Approximate values from a learned model for known or invented materials

| compound | symmetry | case | functional | remark | result |
|---|---|---|---|---|---|
| V2In3AsO12 | Pa-3 | - | ML-r²SCAN+U+rVV10 | - | enthalpy of formation -1.9 eV/atom |
| Cs2MgCdAs2 | P4bm, tetragonal | (100) face | ML-r²SCAN+rVV10 | - | surface energy σ 0.5 J/m2 |
| a-Sr28.3La8.4Ge7.5O55.8 | - | - | ML-r²SCAN+rVV10 | a learned potential made the glass | Young modulus 59 GPa |
| Ba4IrO6 | I4/mmm, tetragonal | - | ML-DFT-r2SCAN | - | K0 97 GPa |